Rough figures, taken from calculations and perturbed at random.

The CBM of InOBr relative to HfNCl for InOBr/HfNCl bilayer, according to approximate r2SCAN+rVV10 with HSE06 band edges, is 0.1 eV.
Based on approximate r2SCAN+rVV10 with HSE06 band edges, the CBM of Mo0.75W0.25Te2 relative to WTeS for Mo0.75W0.25Te2/WTeS bilayer is estimated at 0.93 eV.
The short answer is that the approximate r2SCAN+rVV10 with HSE06 band edges CBM of BiOCl relative to HfS2 for BiOCl/HfS2 bilayer is about 0.21 eV.
The entry for PtTeSe/Mo0.75W0.25S2 bilayer records the approximate r2SCAN+rVV10 with HSE06 band edges CBM of PtTeSe relative to Mo0.75W0.25S2 as -0.28 eV.
When In2Se3-oct/HfSeS bilayer is treated with approximate r2SCAN+rVV10 with HSE06 band edges, the CBM of In2Se3-oct relative to HfSeS is about -0.68 eV.
